Estimated by a model fitted to DFT

ML-predicted HSE06 gives the nearest-neighbour configuration of substitutional Be on the Si site and Ge substituting for Si in 3C-SiC a binding energy of the pair in charge state -1 of -0.03 eV.
surrogate HSE06 gives the B_Hf-V_O pair in monoclinic HfO2 a binding energy of the neutral pair of 4.14 eV.
surrogate HSE06 gives S on Si's site next to interstitial Be in silicon a binding energy of the complex formed via S_Si(+1) + Be_i(0) → S_Si–Be_i(+1) of 1.04 eV.
surrogate HSE06 gives a complex of the Ga vacancy and a Ga vacancy in β-Ga2O3 a defect-pair binding energy for v_Ga(-1) + v_Ga(+1) → v_Ga–v_Ga(0) of 1.35 eV.
ML-predicted HSE06 predicts that Ca on the Ga sublattice with P occupying one Ga site as its nearest neighbour in wurtzite GaN [P63mc] has a binding energy of the +1 complex of 1.31 eV.
ML-estimated HSE06 gives a Ni_Ga substitution paired with Sr in place of one Ga atom in zinc-blende GaAs a E_B (neutral) of 0.4 eV.